Machine-learning estimates, not calculations

[surrogate HSE06] polar orthorhombic HfO2, Te in place of one O atom beside La in place of one Hf atom: binding energy for La_Hf(-1) + Te_O(+2) → La_Hf–Te_O(+1) = 0.97 eV
[ML-predicted HSE06] α-Al2O3, tellurium replacing an oxygen atom beside a Mg_Al substitution: binding energy with the Fermi level at the conduction band's bottom = 0.14 eV
[estimated HSE06] 3C-SiC, Au_Si-C_Si pair: binding energy in the neutral charge state = 0.47 eV
[ML-estimated HSE06] silicon, Ag on Si's site next to Ni on Si's site: binding energy evaluated at mid-gap = 1.64 eV